These calculated values have been blurred a little, so none is exact

4H-SiC (P63mc), N on C's site next to S on C's site by approximate HSE06 hybrid DFT -> Eb for (N_C-S_C)⁺² formed from N_C⁺¹ + S_C⁺¹ (positive = bound) -0.52 eV
monoclinic HfO₂ (P2₁/c, no. 14), La–F complex (La_Hf–Fᵢ) by approximate HSE06 hybrid DFT (remark: the host may rearrange around La_Hf–F_i(+1); a lower state of La_Hf–F_i(+1) may be missing; the host may rearrange around La_Hf(+2); F_i(+1) can rearrange into a lower defect; F_i can rearrange into a lower defect) -> Eb for Fermi level at the host's own trapped hole's level (positive = bound) 1.96 eV